Neural-network predictions for possibly hypothetical materials.

Compound	Method	Valence band offset E$_{v}$(SrNiF$_{6}$) − E$_{v}$(CaTiO$_{3}$) [eV]
film of R$\bar{3}$m SrNiF$_{6}$(10$\bar{1}$0) on Pnma CaTiO$_{3}$(001)	ML-r2SCAN+rVV10 with HSE06 band edges	-2.44